Surrogate-model predictions for materials that may not exist.

Crystal	Symmetry	Method	mh [mₑ]
Y2LiSbO6	R3, #146	ML-r2SCAN	5.8
KRhH2Br8	C2/m	ML-r2SCAN+rVV10	1.97